Formula	Space group	Theory	Result
Ti₄Nb₃Al₉	P4/mmm, #123	ML-DFT-r2SCAN	quasi-static Q_LSPR (−ε_1/ε_2) at 633 nm 0.12
BaCuSbSe₃	P2₁/m, #11	ML-DFT-r2SCAN	second-order elastic constant C11 68 GPa